We used a machine-learned model to estimate what the named method would give for every value below; these are not calculations or measurements. Some random noise has been added.

For the Na-Mn pair (Na_Si–Mnᵢ) in Si-I, the binding energy (positive if they attract) (between neutral defects) at the ML-HSE06 level of theory is about 2.0 eV.
Using ML-HSE06, we find that the interstitial binding energy (relative to the existing neutral cluster and a distant neutral interstitial, positive if bound) for a single N interstitial bound to a vacant site bordered by three Sn in substitutional positions in diamond-cubic Ge (Fd-3m) is about 3.2 eV.
ML-HSE06 predicts the overall binding energy for the In4V cluster in diamond cubic Si (Fd-3m) (remark: all defects neutral) to be about 6.9 eV.
If ML-HSE06 is used for a pair made of a nitrogen atom occupying a germanium lattice site and a boron atom occupying a silicon lattice site (NGe–BSi) in zinc-blende Si0.5Ge0.5 (an ordered alloy), the resulting E_bind for neutral pair from neutral constituents (energy released on pairing) is 0.85 eV.
The predicted binding energy of the complex (> 0 is attractive) for neutral pair from neutral constituents for Mg at a substitutional site next to the Hf interstitial in germanium (Ge), using ML-HSE06, is 2.0 eV.
Question: For Ag at a substitutional site complexed with the Co interstitial in Ge (germanium), what is the binding energy (positive if they attract) (between neutral defects) in ML-HSE06? Answer: 1.40 eV.
With ML-HSE06, the pairing energy for neutral pair from neutral constituents (positive if bound) for the Ta-Au pair ($\mathrm{Ta_{Ge}}$–$\mathrm{Au_{i}}$) in Ge is 2.8 eV.
